Machine-learning estimates, not calculations

At the surrogate r2SCAN+rVV10 level, cubic Sr₃SnO(100) covered by full-Heusler Co₂MnAl(100) shows a work of separation (WoS) of 1.99 J/m2.

At the surrogate r2SCAN+rVV10 level, Pm-3m NdCd(110) on Fm-3m Co(110) shows a work of separation (WoS) of 3.22 J/m2.

At the surrogate r2SCAN+rVV10 level, Pm-3n Mo3Si(111) on P63/mmc TlInS2(0001) (remark: this method failed a lab check: work of separation) shows a work of separation (WoS) of 0.98 J/m2.

According to surrogate r2SCAN+rVV10, tetragonal Ba₃In₂O₆(001) covered by orthorhombic BaCeO₃(010) has a work of separation (WoS) of 2.04 J/m2.